Estimates, from a fitted model

compound | ML-estimated elastic stiffness constant C11 [gigapascals]
Ta0.49W0.51: 373
Zn0.74Fe0.18Be0.0032Mg0.0768Al2O4: 292
Zr0.92Sc0.08C0.94: 452
BSb2As: 139
F2: 6.3
Ge3Rh7: 292
AsMg: 95
AlPSeS3: 45.8